Estimates, from a fitted model

# ML-estimated Debye temperature θ_D [kelvins]; ML-estimated highest Γ-point phonon frequency [cm⁻¹]
CuSb2 is 238 190
Ti3S is 397 420
Ti5Pb2Al is 304 350
NiMg0.1Pd1.15Sb is 252 260
Na2PPd3 is 238 340
Cs8Dy2Ni9S16 is 200 440
YNiPt is 274 250
Hf5Sb3 is 212 220